Estimated by a model fitted to DFT

| Compound | Theory | Remark | Work of interfacial separation [J m-2] |
|---|---|---|---|
| film of silicon carbide (111)B [F4̄3m] on orthorhombic AlGaN₂(010) [wurtzite (10-10)] | estimated r2SCAN+rVV10 | - | 3 |
| film of rutile iridium oxide (110) on titanium dioxide (100) [P4₂/mnm] | estimated r2SCAN+rVV10 | this method failed a lab check: work of separation | 1.09 |
| film of cubic LuMg(100) on tetragonal zinc tin arsenide (100) | estimated r2SCAN+rVV10 | this method failed a lab check: work of separation | 2.9 |
| film of cubic lead selenide (100) on defect chalcopyrite zinc aluminum telluride (100) | estimated r2SCAN+rVV10 | - | 0.21 |